Predictions of a model fitted to DFT for possibly hypothetical materials.

formula; space group; method; absorptive part of the interband relative permittivity at 0.5 eV
In₂Fe₃Sn₆Pd₄Ru; P4/mmm; ML-r2SCAN; 76